Rough figures, taken from calculations and perturbed at random

| Crystal | System | Theory | Charge-state transition level (0/−1) referenced to the VBM [eV] |
|---|---|---|---|
| wurtzite gallium(III) nitride | Sc-Ca pair (Sc_Ga–Ca_Ga) | approximate HSE06 | 0.22 |